Within ML-r2SCAN+rVV10, stannite-type Cu2CdSnTe4(101) deposited on monoclinic InGa3N4(010) [wurtzite (11-20)] (remark: this method failed a lab check) is found to have an ideal work of separation of 0.92 J/m².
Within ML-r2SCAN+rVV10, orthorhombic Sb2Se3(100) deposited on hexagonal AlN(11-20) (remark: this method failed a lab check) is found to have an ideal work of separation of 0.54 J/m².
Within ML-r2SCAN+rVV10, P63/mmc Ti2GaN(0001) on Fm-3m TaN(100) (remark: this method failed a lab check) is found to have an ideal work of separation of 4.05 J/m².
orthorhombic LiC(011) deposited on rhombohedral TlSbTe2(0001) was studied in ML-r2SCAN+rVV10 (remark: this method failed a lab check), where its ideal work of separation equals 0.25 J/m².
Within ML-r2SCAN+rVV10, Pm-3m Ti3AlN(111) on R-3m Bi2Te3(0001) (remark: this method failed a lab check) is found to have an ideal work of separation of 1.83 J/m².
Within ML-r2SCAN+rVV10, tetragonal HfH2(101) deposited on tetragonal PaAs2(001) (remark: this method failed a lab check) is found to have an ideal work of separation of 1.74 J/m².
β-BaO2H2(001) deposited on M-NdNbO4(110) was studied in ML-r2SCAN+rVV10 (remark: this method failed a lab check), where its ideal work of separation equals 1.29 J/m².
Pm-3m ZrRu(110) on Pm-3m KTaO3(110) was studied in ML-r2SCAN+rVV10 (remark: this method failed a lab check), where its ideal work of separation equals 2.09 J/m².
I-4 Ni3P(110) on Fm-3m K2Te(111) was studied in ML-r2SCAN+rVV10 (remark: this method failed a lab check), where its ideal work of separation equals 0.63 J/m².
Within ML-r2SCAN+rVV10, hexagonal MoP(10-10) deposited on rhombohedral Al2O3(01-12) (remark: this method failed a lab check) is found to have an ideal work of separation of 0.83 J/m².
Within ML-r2SCAN+rVV10, orthorhombic Cu3Sn(100) deposited on orthorhombic LiC(101) (remark: this method failed a lab check) is found to have an ideal work of separation of 0.52 J/m².
Within ML-r2SCAN+rVV10, monoclinic ZnV2O6(10-1) deposited on cubic RuAl(110) (remark: this method failed a lab check) is found to have an ideal work of separation of 1.67 J/m².
Within ML-r2SCAN+rVV10, orthorhombic K2S3(110) deposited on hexagonal LaGa2(10-12) (remark: this method failed a lab check) is found to have an ideal work of separation of 1.61 J/m².
Within ML-r2SCAN+rVV10, trigonal Ta2C(0001) deposited on hexagonal BN(0001) (remark: this method failed a lab check) is found to have an ideal work of separation of 0.88 J/m².
monoclinic Cu6Sn5(110) deposited on tetragonal PbTiO3(100) was studied in ML-r2SCAN+rVV10 (remark: this method failed a lab check), where its ideal work of separation equals 0.95 J/m².
tetragonal Sn(110) deposited on tetragonal YSi2(101), lattice match 3 was studied in ML-r2SCAN+rVV10 (remark: this method failed a lab check), where its ideal work of separation equals 1.44 J/m².
Within ML-r2SCAN+rVV10, F-43m VFeSb(110) on Ia-3 Gd2O3(110) (remark: this method failed a lab check) is found to have an ideal work of separation of 1.54 J/m².
Within ML-r2SCAN+rVV10, C49 ZrSi2(021) deposited on simple cubic Po(100) (remark: this method failed a lab check) is found to have an ideal work of separation of 1.28 J/m².
Within ML-r2SCAN+rVV10, P63/mmc Ti2AlN(0001) on P-6m2 WC(11-20) (remark: this method failed a lab check) is found to have an ideal work of separation of 5.73 J/m².
cubic Na2S(110) deposited on bixbyite Gd2O3(110) was studied in ML-r2SCAN+rVV10 (remark: this method failed a lab check), where its ideal work of separation equals 0.92 J/m².
P63/mmc Zr3Al3C5(0001) on P63mc AlN(10-10) was studied in ML-r2SCAN+rVV10 (remark: this method failed a lab check), where its ideal work of separation equals 2.27 J/m².
Within ML-r2SCAN+rVV10, hexagonal YSi2(11-20) deposited on tetragonal ZrSiS(001) (remark: this method failed a lab check) is found to have an ideal work of separation of 0.67 J/m².
orthorhombic CsCuO(100) deposited on tetragonal ZnCN2(110) was studied in ML-r2SCAN+rVV10 (remark: this method failed a lab check), where its ideal work of separation equals 0.58 J/m².
Within ML-r2SCAN+rVV10, Fm-3m SrO(100) on F-43m ZnS(100), fit 2 (remark: this method failed a lab check) is found to have an ideal work of separation of 0.98 J/m².
tetragonal LaOCl(001) deposited on trigonal BaMg2P2(0001) was studied in ML-r2SCAN+rVV10 (remark: this method failed a lab check), where its ideal work of separation equals 0.41 J/m².
triclinic HfZrO4(001) [baddeleyite (001)] deposited on hexagonal PtSn(10-11) was studied in ML-r2SCAN+rVV10 (remark: this method failed a lab check), where its ideal work of separation equals 1.28 J/m².
I-42d CdGeAs2(110) on I41/amd TiO2(101) was studied in ML-r2SCAN+rVV10 (remark: this method failed a lab check), where its ideal work of separation equals 0.47 J/m².
Within ML-r2SCAN+rVV10, rhombohedral KNdTe2(10-14) deposited on monoclinic HfSe3(001) (remark: this method failed a lab check) is found to have an ideal work of separation of 0.32 J/m².
tetragonal Hf3Si2(100) deposited on palmierite-type Sr3V2O8(0001) was studied in ML-r2SCAN+rVV10 (remark: this method failed a lab check), where its ideal work of separation equals 1.63 J/m².
Within ML-r2SCAN+rVV10, cubic NaCl(100) deposited on cubic LaSe(100) (remark: this method failed a lab check) is found to have an ideal work of separation of 0.47 J/m².
Within ML-r2SCAN+rVV10, R-3m Y2C(0001) on Pnma Sb2Se3(100) (remark: this method failed a lab check) is found to have an ideal work of separation of 2.75 J/m².
cubic PdCu3(111) deposited on orthorhombic BaPdS2(110) was studied in ML-r2SCAN+rVV10 (remark: this method failed a lab check), where its ideal work of separation equals 1.07 J/m².